Neural-network predictions (not first-principles results):

Sr2Li6Y2RuO11 [P21, #4] by ML-r²SCAN => ε(0) 17
strontium metaborate [I4/m, #87] by ML-r²SCAN => ε(0) 8
NaBa2Fe2N3 [C2/c, #15] by ML-r2SCAN and HSE06 => ε(0) 16
Ba2Cd2(CN2)N2 [R-3m] by ML-HSE06 => ε(0) 18
NaMnCuGe2S6 [P21/c, #14] by ML-r2SCANh => ε(0) 10
CuZnTa2O7 [Pc] by ML-r2SCAN+U, with PBEsol+U's ε∞ => ε(0) 42
cubic zirconium vanadate [Pa-3, #205] by ML-r2SCAN+U => ε(0) 17
BaV3SiF15 [I212121, #24] by ML-r2SCAN+U and HSE06 => ε(0) 7
TlCd4Cl9 [I41/a] by ML-r2SCAN+U+rVV10 and HSE06 => ε(0) 12
BaCdGaSbS8 [Pmn21, #31] by ML-HSE06 => ε(0) 13
K2SrZn2O4 [C2/m, #12] by ML-r2SCANh => ε(0) 10
Sr2Ge2Sb3P [C2, #5] by ML-r2SCANh => ε(0) 20
BaAlF5 [P21/c] by ML-r²SCAN => ε(0) 8
La2MoO6 [C2/c] by ML-r²SCAN => ε(0) 18
BaSrY4O8 [Pmc21, #26] by ML-PBE0 => ε(0) 20
KLaTmAlSe5 [P21/c, #14] by ML-r2SCAN and r2SCAN+rVV10 => ε(0) 12
Ca5CdO6 [C2/m, #12] by ML-r²SCAN => ε(0) 15
Fe3CoAs12O35 [P21/c] by ML-r2SCAN+U and HSE06 => ε(0) 11
Zr2SiO6 [P2/c, #13] by ML-r²SCAN => ε(0) 16
NaIn4Ag3F16 [Cc, #9] by ML-r2SCAN0 => ε(0) 8
Ba2KSbO6 [I4/m, #87] by ML-r²SCAN => ε(0) 17
Ba3Sr3Ni2Ir2S12 [C2/c, #15] by ML-r2SCAN and HSE06 => ε(0) 14
Li2ZnCdGeSe6 [P-1, #2] by ML-r²SCAN => ε(0) 12
Ca7CoPt24O48 [Cmmm, #65] by ML-r²SCAN => ε(0) 14
NaCoS2 [P-3m1, #164] by ML-r2SCAN and r2SCAN+rVV10 => ε(0) 11
LaIn17Al6O36 [P1] by ML-r²SCAN => ε(0) 12
Sm3(BO3)S3 [P-1, #2] by ML-r²SCAN => ε(0) 15
strontium orthotellurate [P21/c, #14] by ML-r²SCAN => ε(0) 14
strontium metaphosphate [P212121, #19] by ML-r²SCAN => ε(0) 7
Gd2MgTiO6 [P21/c, #14] by ML-r2SCAN, with HSE06's ε∞ => ε(0) 26
Gd3YO6 [Cmc21, #36] by ML-r2SCAN, with HSE06's ε∞ => ε(0) 16
HfV3FeO10 [C2/m, #12] by ML-r2SCAN+U and HSE06 => ε(0) 15